Machine-learning estimates, not calculations

At the surrogate HSE06 level, Pd on Si's site next to Se on Si's site in Si-I shows a binding energy of the neutral pair of 1.53 eV. At the surrogate HSE06 level, the H_i defect as a nearest neighbour of the Si_Zr substitutional defect in HfZrO4 [Pc] (an ordered alloy) shows a charge-conserving binding energy for Si_Zr(0) + H_i(+1) → Si_Zr–H_i(+1) of 0.76 eV.